Predictions of a model fitted to DFT for possibly hypothetical materials

When the H-phase Ti2AlN(0001)/hexagonal CdSe(0001)A interface is calculated with ML-r²SCAN+rVV10, the shortest nearest-neighbour distance across the interface is 2.5 angstrom.
We ran ML-r²SCAN+rVV10 on the cubic TiIr3(111)/trigonal BaMg2As2(0001) interface and found that its shortest nearest-neighbour distance across the interface is 2.6 angstrom.
When P42/mnm RuO2(100) on Fm-3m GeTe(100) is calculated with ML-r²SCAN+rVV10, the shortest nearest-neighbour distance across the interface is 1.8 angstrom.
We ran ML-r²SCAN+rVV10 on I41/amd Sn(100) on P6/mmm TaB2(10-11) and found that its shortest nearest-neighbour distance across the interface is 2.4 angstrom.
We ran ML-r²SCAN+rVV10 on the cubic LaPd3(110)/cubic Ca3SnO(100) interface and found that its shortest nearest-neighbour distance across the interface is 2.4 angstrom.
When Im-3m Na(100) on Pm-3m CoAl(110) is calculated with ML-r²SCAN+rVV10, the shortest nearest-neighbour distance across the interface is 2.7 angstrom.
When the tetragonal CoPt(100)/cubic SrTiO3(100) interface is calculated with ML-r²SCAN+rVV10, the shortest nearest-neighbour distance across the interface is 2.0 angstrom.
When the body-centered cubic Na(100)/hexagonal CuScO2(10-10) interface is calculated with ML-r²SCAN+rVV10, the shortest nearest-neighbour distance across the interface is 2.3 angstrom.
We ran ML-r²SCAN+rVV10 on the A15 Cr3Si(100)/monoclinic TiO(20-1) interface and found that its shortest nearest-neighbour distance across the interface is 2.0 angstrom.
When the tetragonal CuAl2(101)/trigonal MgI2(0001) interface is calculated with ML-r²SCAN+rVV10, the shortest nearest-neighbour distance across the interface is 3.5 angstrom.
When the rhombohedral CaGa2As2(10-14)/V2O5(100) [C2/c] interface is calculated with ML-r²SCAN+rVV10, the shortest nearest-neighbour distance across the interface is 2.0 angstrom.
When the orthorhombic CaB2O4(101)/cubic LaP(100) interface is calculated with ML-r²SCAN+rVV10, the shortest nearest-neighbour distance across the interface is 2.4 angstrom.
When the B3 AlSb(111)B/rhombohedral InSe(0001) interface is calculated with ML-r²SCAN+rVV10, the shortest nearest-neighbour distance across the interface is 2.7 angstrom.
We ran ML-r²SCAN+rVV10 on the fcc Cu(111)/tetragonal Ca4Sb2O(001) interface and found that its shortest nearest-neighbour distance across the interface is 2.7 angstrom.
We ran ML-r²SCAN+rVV10 on P21/m ZrSe3(001) on R-3m Bi2Se3(0001) and found that its shortest nearest-neighbour distance across the interface is 3.6 angstrom.
We ran ML-r²SCAN+rVV10 on I-4 Cu2ZnGeTe4(001) on Imma Zn2SnO4(100) [spinel (110)] and found that its shortest nearest-neighbour distance across the interface is 1.8 angstrom.
We ran ML-r²SCAN+rVV10 on the trigonal Ge2As2Te5(0001)/rhombohedral RbNdO2(0001) interface, lattice match 2 and found that its shortest nearest-neighbour distance across the interface is 3.8 angstrom.
We ran ML-r²SCAN+rVV10 on the rhombohedral LaCuO2(01-12)/tetragonal Ba2ZrO4(001) interface and found that its shortest nearest-neighbour distance across the interface is 2.4 angstrom.
When the hexagonal MnTe(11-20)/cubic HfPdSn(110) interface is calculated with ML-r²SCAN+rVV10, the shortest nearest-neighbour distance across the interface is 2.7 angstrom.
We ran ML-r²SCAN+rVV10 on the NaCl-type InTe(100)/tetragonal CuInS2(110) interface and found that its shortest nearest-neighbour distance across the interface is 2.6 angstrom.
We ran ML-r²SCAN+rVV10 on Fm-3m ThN(100) on Ia-3 Gd2O3(110) and found that its shortest nearest-neighbour distance across the interface is 2.3 angstrom.
When the body-centered cubic Ta(110)/hexagonal Zr(0001) interface is calculated with ML-r²SCAN+rVV10, the shortest nearest-neighbour distance across the interface is 2.8 angstrom.
When the tetragonal Cr5B3(112)/hexagonal ScTe(10-11) interface is calculated with ML-r²SCAN+rVV10, the shortest nearest-neighbour distance across the interface is 2.3 angstrom.
When the orthorhombic CaB2O4(001)/KSmTe2(0001) [R-3m] interface is calculated with ML-r²SCAN+rVV10, the shortest nearest-neighbour distance across the interface is 2.7 angstrom.
We ran ML-r²SCAN+rVV10 on Cmcm ZrGe2(021) on P-1 CaGe2O5(10-1) and found that its shortest nearest-neighbour distance across the interface is 1.9 angstrom.
We ran ML-r²SCAN+rVV10 on Fm-3m Li2S(110) on Pm-3m ThTe(110) and found that its shortest nearest-neighbour distance across the interface is 2.8 angstrom.
We ran ML-r²SCAN+rVV10 on the tetragonal MoO2(101)/NaCl-type ThP(100) interface and found that its shortest nearest-neighbour distance across the interface is 2.2 angstrom.
We ran ML-r²SCAN+rVV10 on the bct In(101)/trigonal CaMg2N2(0001) interface and found that its shortest nearest-neighbour distance across the interface is 2.3 angstrom.
We ran ML-r²SCAN+rVV10 on the NaCl-type LiI(100)/cubic RbCl(100) interface and found that its shortest nearest-neighbour distance across the interface is 2.5 angstrom.
We ran ML-r²SCAN+rVV10 on R-3m YOF(0001) on P42/mnm TiO2(101), fit 2 and found that its shortest nearest-neighbour distance across the interface is 2.0 angstrom.
We ran ML-r²SCAN+rVV10 on the cubic Ca3SnO(110)/rhombohedral TlBiS2(01-12) interface and found that its shortest nearest-neighbour distance across the interface is 2.7 angstrom.
When the tetragonal ZnF2(110)/anosovite-type Ta3N5(110) interface is calculated with ML-r²SCAN+rVV10, the shortest nearest-neighbour distance across the interface is 2.0 angstrom.